These calculated values have been blurred a little, so none is exact.

Q: What is the approximate DFT-r2SCAN conduction band offset (In0.25Ga0.75As less GaAs) for the In0.25Ga0.75As-on-GaAs(001) heterointerface? A: about -0.09 eV.
The approximate DFT-r2SCAN value of the conduction band offset (Si0.75Ge0.25 less Si) for the interface of Si0.75Ge0.25 grown on (110) silicon (remark: the alloy is an ordered stand-in) is -0.14 eV.
In this work, the conduction band offset (Si0.75Ge0.25 less Si) for the interface of Si0.75Ge0.25 grown on (001) silicon (remark: the alloy is an ordered stand-in) at the approximate DFT-HSE06 level is about 0.0 eV.
We report the approximate DFT-HSE06 conduction band offset (Al0.5Ga0.5As less GaAs) for the Al0.5Ga0.5As-on-GaAs(001) heterointerface as about 0.3 eV.
With the approximate DFT-HSE06 functional, the conduction band offset (Si0.5Ge0.5 less Si) for the interface of Si0.5Ge0.5 on Si(111) (remark: the alloy is an ordered stand-in) works out to 0.0 eV.
For the Al0.25Ga0.75N-on-GaN(0001) heterointerface, the conduction band offset (Al0.25Ga0.75N less GaN) at the approximate DFT-HSE06 level of theory is 0.2 eV.
The approximate DFT-HSE06 result for the conduction band offset (In0.5Ga0.5P less GaAs) of the interface of In0.5Ga0.5P on GaAs(001) is 0.11 eV.
The predicted conduction band offset (Ge less Si) for the junction formed by a layer of Ge on (001)-oriented Si, using approximate DFT-r2SCAN, is 0.24 eV.
In this work, the conduction band offset (Ge less Si0.25Ge0.75) for the interface of Ge on Si0.25Ge0.75(001) (remark: the alloy is an ordered stand-in) at the approximate DFT-r2SCAN level is about 0.0 eV.
This section concerns the interface of GaAs grown on (110) germanium, whose conduction band offset (GaAs less Ge) in approximate DFT-r2SCAN is about 0.1 eV.
With exchange and correlation described by approximate DFT-HSE06, the conduction band offset (GaAs less Ge) for the interface of GaAs grown on (001) germanium is about -0.2 eV.
In this work, the conduction band offset (In0.5Ga0.5P less GaAs) for the In0.5Ga0.5P-on-GaAs(001) heterointerface at the approximate DFT-HSE06 level is about 0.1 eV.
With approximate DFT-r2SCAN, the conduction band offset (Si0.5Ge0.5 less Si) for the interface of Si0.5Ge0.5 grown on (001) silicon (remark: the alloy is an ordered stand-in) is 0.0 eV.
With the approximate DFT-r2SCAN functional, the conduction band offset (AlAs less GaAs) for the interface of AlAs on GaAs(001) works out to 0.3 eV.
When the interface of AlAs on GaAs(001) is treated with approximate DFT-HSE06, the conduction band offset (AlAs less GaAs) is about 0.4 eV.
Our approximate DFT-r2SCAN estimate of the conduction band offset (Al0.5Ga0.5As less GaAs) for the Al0.5Ga0.5As-on-GaAs(001) heterointerface is 0.18 eV.
We consider the interface of GaAs grown on (001) germanium, for which the approximate DFT-r2SCAN conduction band offset (GaAs less Ge) is -0.14 eV.
Approximate DFT-r2SCAN | the interface of GaAs grown on (001) germanium | conduction band offset (GaAs less Ge) | -0.1 eV
